Formula; Space group; Case; Functional; Remark; Result
monoclinic Ni2MnSe3; P2_1/m; -; ML-r2SCAN+rVV10; -; elastic constant C33 72 GPa
rhombohedral CdGa4Sb4Se; R3m; lithium at the cadmium position; ML-r2SCAN+rVV10 with HSE06 band edges; further charges may be stable; charge-state transition level (-1/0) under the CBM 0.80 eV
Mg5Hf2Pt2; Cmce; -; ML-r²SCAN; -; ε_2 at 0.75 eV excluding the intraband (Drude) term 64
cubic Ba2Pt3O9; I23; -; ML-r²SCAN; -; vibrational Helmholtz free energy at 100 K 61.6 meV per atom